ML-r²SCAN gives Mn2Cr8P in P4/mmm a σ_abs/V for a small spherical nanoparticle in water at λ = 400–700 nm of 9 μm²/μm³.

ML-r²SCAN gives BaLaZnIn in R3 a σ_abs/V for a small spherical nanoparticle in water at λ = 400–700 nm of 22 μm²/μm³.

ML-r²SCAN gives Ca2PtB10 in Pbam a σ_abs/V for a small spherical nanoparticle in water at λ = 400–700 nm of 12 μm²/μm³.

ML-r²SCAN gives Al7Ga12Zn in R-3, no. 148 a σ_abs/V for a small spherical nanoparticle in water at λ = 400–700 nm of 3.4 μm²/μm³.

ML-r²SCAN gives AgAuSr2 in P21/m, no. 11 a σ_abs/V for a small spherical nanoparticle in water at λ = 400–700 nm of 38 μm²/μm³.

ML-r²SCAN predicts that In6Ni4Ca in Cmcm, no. 63 has a σ_abs/V for a small spherical nanoparticle in water at λ = 400–700 nm of 17 μm²/μm³.

ML-r²SCAN predicts that Be16CuY2 in R3m, no. 160 has a σ_abs/V for a small spherical nanoparticle in water at λ = 400–700 nm of 15 μm²/μm³.

ML-r²SCAN gives La2CaBa in P4mm, no. 99 a σ_abs/V for a small spherical nanoparticle in water at λ = 400–700 nm of 30 μm²/μm³.